Approximate values: calculated results with some random noise added.

Result for an oxygen–titanium divacancy in rutile TiO2 (remark: sensitive to the host's soft mode; the host may rearrange around v_O–v_Ti(0)), approximate HSE06 hybrid DFT level, metastable (0/-1) CTL below the CBM: about 1.77 eV.
The approximate HSE06 hybrid DFT number for the metastable (-1/-2) CTL below the CBM of Ta incorporated on the Hf sublattice complexed with a Hf vacancy in ordered Hf0.5Zr0.5O2 (Pc, ordered arrangement of the alloy atoms) is 3.8 eV.
Evaluating the metastable (-1/-2) CTL below the CBM for N incorporated on the P sublattice complexed with an In vacancy in zinc-blende InP (F-43m) (remark: N_P–v_In can rearrange into a lower defect) with approximate HSE06 hybrid DFT gives about 0.83 eV.
We report the approximate HSE06 hybrid DFT metastable (-1/-2) CTL below the CBM for Si incorporated on the Al sublattice complexed with an Al vacancy in rhombohedral perovskite LaAlO3 as 4.73 eV.
System: Hf incorporated on the Zr sublattice complexed with N incorporated on the O sublattice in m-ZrO2; functional: approximate HSE06 hybrid DFT; metastable (0/-1) CTL below the CBM: 3.4 eV.
Q: What is the approximate HSE06 hybrid DFT metastable (+1/0) CTL below the CBM for Ti incorporated on the In sublattice complexed with a native O interstitial in bixbyite In2O3? A: about 0.53 eV.
Within the approximate HSE06 hybrid DFT approximation, the metastable (-1/-2) CTL below the CBM for Ga on Al's site next to Ga on Al's site in alpha-Al2O3 (R-3c) (remark: some electrons of Ga_Al–Ga_Al(-2) may be the host's own) takes the value 0.9 eV.
Approximate HSE06 hybrid DFT predicts the metastable (+1/0) CTL below the CBM for F incorporated on the O sublattice complexed with the H interstitial in rock-salt MgO to be about 3.5 eV.
For Cl incorporated on the Te sublattice complexed with In incorporated on the Cd sublattice in zinc-blende CdTe (F-43m), the approximate HSE06 hybrid DFT metastable (+1/0) CTL below the CBM is 0.36 eV.
Density functional theory with approximate HSE06 hybrid DFT puts the metastable (0/-1) CTL below the CBM for Mg incorporated on the Zr sublattice complexed with Sr incorporated on the Zr sublattice in baddeleyite (ZrO2) (remark: the host may rearrange around Mg_Zr–Sr_Zr(0)) at about 4.06 eV.
Method: approximate HSE06 hybrid DFT; property: metastable (0/-1) CTL below the CBM; structure: Sc incorporated on the Hf sublattice complexed with Sc incorporated on the Hf sublattice in ordered Hf0.5Zr0.5O2 (Pc, ordered arrangement of the alloy atoms); value: about 4.20 eV.
Modelling Ti incorporated on the Hf sublattice complexed with the N interstitial in monoclinic HfO2 (remark: Ti_Hf–N_i can rearrange into a lower defect) with approximate HSE06 hybrid DFT, one finds that the metastable (0/-1) CTL below the CBM is 2.8 eV.
The approximate HSE06 hybrid DFT functional places the metastable (+1/0) CTL below the CBM for Mg incorporated on the Hf sublattice complexed with an O vacancy in ordered Hf0.5Zr0.5O2 (Pc, ordered arrangement of the alloy atoms) at 4.90 eV.
Checked the approximate HSE06 hybrid DFT metastable (+1/0) CTL below the CBM for P on Si's site next to interstitial H in 3C-SiC (F-43m) and got about 2.18 eV.
Using approximate HSE06 hybrid DFT, we find that the metastable (+3/+2) CTL below the CBM for an O vacancy complexed with the H interstitial in α-quartz SiO2 (P3221) (remark: v_O–H_i(+3) is lower with its parts further apart; v_O–H_i(+3) may not be converged) is about 5.07 eV.
The short answer is that the approximate HSE06 hybrid DFT metastable (-1/-2) CTL below the CBM for Al incorporated on the Si sublattice complexed with P incorporated on the Si sublattice in ZrSiO4 (I41/amd) is 1.37 eV.
For a system consisting of N incorporated on the O sublattice in zircon (ZrSiO4) (remark: the host may rearrange around N_O(+4)), the approximate HSE06 hybrid DFT metastable (+4/+3) CTL below the CBM is 5.2 eV.
For Ga on Al's site next to Zr on Al's site in α-Al2O3 (R-3c), the metastable (+1/0) CTL below the CBM expected from approximate HSE06 hybrid DFT is about 2.47 eV.
